Compound	Method	Areal energy density of the interface [J m-2]
Lu on AlGaAs2(001)	ML-r2SCAN meta-GGA	-2.6